Rb2OsO3 (space group P63/m), (20-21) surface, from the bulk band edges by ML-DFT-HSE06 -> ionisation energy 4.36 eV
(011) Mg2SiO4 surface (space group Pbca), from the bulk band edges by ML-DFT-r2SCAN -> ionisation energy 6.11 eV
(100) Ba2Ge surface (space group Pnma), from the bulk band edges by ML-DFT-r2SCAN -> ionisation energy 1.83 eV
(101) SnCsBrF2 surface (space group Cm), from the bulk band edges by ML-DFT-HSE06 -> ionisation energy 5.87 eV
KSr2Ti2OsO9 (space group P21/m), (10-1) surface, from the bulk band edges by ML-DFT-HSE06 -> ionisation energy 5.61 eV
(11-20) Zn4SeTe3 surface (space group R3m), from the bulk band edges by ML-DFT-r2SCAN -> ionisation energy 5.31 eV
LiIrF6 (space group R-3), (0001) surface, from the bulk band edges by ML-DFT-r2SCAN -> ionisation energy 8.30 eV
(100) CdBeGe2N4 surface (space group I-4), from the bulk band edges by ML-DFT-r2SCAN -> ionisation energy 6.09 eV
(110) Sn3TlMn3ScBr15 surface (space group I4/mmm), from the bulk band edges by ML-r²SCAN+U+rVV10 -> ionisation energy 6.36 eV
(100) Mn2CuDyO8 surface (space group P-1), from the bulk band edges by ML-DFT-HSE06 (remark: 4f levels left out) -> ionisation energy 7.97 eV
(0001) LiSiSe3 surface (space group P-31m), from the bulk band edges by ML-r²SCAN+rVV10 -> ionisation energy 6.15 eV
(11-20) SrSi3WO10 surface (space group P312), from the bulk band edges by ML-DFT-HSE06 -> ionisation energy 9.32 eV
Sn20H24P2O14K2 (space group P-1), (001) surface, from the bulk band edges by ML-DFT-HSE06 -> ionisation energy 5.30 eV
(100) Os2Sr3O10 surface (space group C2/m), from the bulk band edges by ML-DFT-r2SCAN -> ionisation energy 4.88 eV
(141) VBr2 surface (space group Pnnm), from the bulk band edges by ML-DFT-HSE06 -> ionisation energy 6.60 eV
(110) Np2CeLi3Se6 surface (space group C2/m), from the bulk band edges by ML-DFT-HSE06 -> ionisation energy 4.38 eV